Provenance: each value below was estimated by a machine-learned model emulating the named method, and none was calculated or measured. Some random noise has been added.

Note on the nearest-neighbour pair of substitutional Fe on the Si site and the Fe_Si substitutional defect in SiGe (F-43m): pair stabilization energy (energy saved by combining two neutral defects into a neutral complex) with estimated HSE06 is 0.7 eV.
Entry for interstitial Na added to the dopant-decorated vacancy ZnV in Ge: estimated HSE06 trap binding energy (last interstitial only, all species neutral, positive if trapped) = 2.2 eV.
For the Ba_Si substitutional defect immediately neighbouring interstitial Li in SiGe, ordered as zinc blende (the real alloy is random), we find the estimated HSE06 association energy (energy released on pairing, with all species neutral) to be 1.98 eV.
For the neutral-state binding energy of silicon containing one Sn atom in place of a host Si atom and Nb on the Si sublattice as nearest neighbours, estimated HSE06 yields 1.1 eV.
In the estimated HSE06 description of a complex of a single Hf interstitial and the Li_Ge substitutional defect at nearest-neighbour separation in SiGe, the association energy (energy released on pairing, with all species neutral) is 2.7 eV.
Q: What is the estimated HSE06 interstitial trapping energy (energy before capture minus energy after, neutral charge states throughout) for the complex formed when one Mo atom in an interstitial position joins the dopant-decorated vacancy Sn3V in Ge (Fd-3m)? A: about 2.44 eV.
